Read every value below as a machine-learned estimate of what the stated method would give, not as a calculation or measurement. Some random noise has been added.

For reference, the estimated r2SCAN work of separation (relaxed separated slabs minus the joined interface, per unit area, with the impurity on its preferred side) for the interface between Ag(111) and OsO2(101) (rutile type) containing H at an areal density of 13.3 nm^-2 (remark: not checked against measurements) is 0.3 J/m².
For the F_O-Co_i associate in hexagonal La2O3 (P-3m1), the pairing energy (neutral pair from neutral constituents, positive means attraction) expected from estimated HSE06 is 0.4 eV.
The interface segregation energy (referenced to the dopant inside the semiconductor, negative if the best interface site attracts it) that estimated r2SCAN assigns to one Pt atom in an interstitial position at the interface between V and Ge(001) (remark: an idealized interface) is about -3.3 eV.
With the estimated HSE06 functional, the E_bind (positive = bound) for neutral defects for a complex of a silver substitutional on boron and a bismuth substitutional on boron in zinc-blende BN works out to about 3.90 eV.
System: the interface between Al3Sc(111) and NbB(010) (CrB type) containing 4.8e14 atoms/cm² of O (remark: not checked against measurements); functional: estimated r2SCAN; work of adhesion (energy per area to part the interface into relaxed surfaces, leaving the impurity where the energy is lower): 2.8 J/m².
For a niobium–arsenic defect pair (Nb<sub>Sc</sub>–As<sub>O</sub>) in cubic Sc<sub>2</sub>O<sub>3</sub>, the E<sub>b</sub> for neutral pair from neutral constituents (positive if bound) at the estimated HSE06 level of theory is 3.49 eV.
Note on one Cr atom in an interstitial position trapped by a dopant-vacancy complex of composition SbV in diamond cubic Si (Fd-3m) (remark: all defects neutral): interstitial trapping energy with estimated HSE06 is about 2.56 eV.
